Machine-learning estimates, not calculations

Task: estimate the estimated r²SCAN+rVV10 result for Fd-3m YRh2(100) on P-43m Cu3TaTe4(100) (remark: this method failed a lab check: work of separation).
Answer: work of separation W_sep 1.64 J m-2

Q: What does estimated r²SCAN+rVV10 give for P63mc AlN(11-20) on I-42m NiSi3P4(100)?
A: The work of separation W_sep is 1.09 J m-2.

Task: estimate the estimated r²SCAN+rVV10 result for P6/mmm TiB₂(10-11) on top of P6₃/mmc Hf(0001).
Answer: work of separation W_sep 4.76 J m-2

Task: estimate the estimated r²SCAN+rVV10 result for Bi(0001) on Ta2O5(111) (B-type pentoxide structure) (remark: this method failed a lab check: a work of adhesion's change between two substrates).
Answer: work of separation W_sep 0.32 J m-2

Q: What does estimated r²SCAN+rVV10 give for I4/mmm TiAl₃(001) on top of C2/m NbSb₂(20-1)?
A: The work of separation W_sep is 2.44 J m-2.

Task: estimate the estimated r²SCAN+rVV10 result for P6222 NbSi2(10-11) on P63/mmc Tm(0001).
Answer: work of separation W_sep 3.44 J m-2

Task: estimate the estimated r²SCAN+rVV10 result for Fm-3m Co₂MnGe(100) on top of Fd-3m LaRh₂(111).
Answer: work of separation W_sep 3.23 J m-2

Q: What does estimated r²SCAN+rVV10 give for Pm-3m Fe₄N(110) on top of Pcca BiGaO₃(100) (remark: this method failed a lab check: work of separation)?
A: The work of separation W_sep is 2.34 J m-2.

Task: estimate the estimated r²SCAN+rVV10 result for C2/c Cu₆Sn₅(100) on top of Pnnm Pd₂B(110).
Answer: work of separation W_sep 2.42 J m-2

Task: estimate the estimated r²SCAN+rVV10 result for P6/mmm VB2(10-12) on P-4m2 AlInAs2(001) [zincblende (100)] (remark: this method failed a lab check: work of separation).
Answer: work of separation W_sep 2.32 J m-2

Q: What does estimated r²SCAN+rVV10 give for I4/mmm In(110) on top of P6₃/mmc RhTe(10-11)?
A: The work of separation W_sep is 2 J m-2.

Q: What does estimated r²SCAN+rVV10 give for Pt3Sn(111) on Na2O(111) (antifluorite structure) (remark: this method failed a lab check: a work of adhesion's change between two substrates)?
A: The work of separation W_sep is 0.79 J m-2.